Predictions of a model fitted to DFT

With ML-r2SCAN+rVV10 with HSE06 band edges, we obtain for the GeS(001)/BeAl$_2$O$_4$(101) interface a valence offset (film less substrate) of 3.38 eV.
With ML-DFT (r2SCAN), we obtain for the (0001) surface of ZnHfN2 [P3m1] a surface energy of 1.56 J/m².